Estimated by a model fitted to DFT

With ML-predicted r2SCAN+rVV10, we obtain for the scheelite-type CaWO4(001)/Ce(111) interface (remark: this method failed a lab check: a work of adhesion's change between two substrates) a work of separation of 1.3 J m-2.

Calculations on a film of CsGeI3(11-20) (R3m) on TlBiS2(10-14) (R-3m) with ML-predicted r2SCAN+rVV10 yield a work of separation of 0.2 J m-2.

With ML-predicted r2SCAN+rVV10, we obtain for a film of RbSmO2(10-14) (R-3m) on CsCl(100) (Pm-3m) a work of separation of 0.4 J m-2.

Calculations on I4/mmm Sr4As2O(001) on Fm-3m CaSe(100) with ML-predicted r2SCAN+rVV10 yield a work of separation of 0.4 J m-2.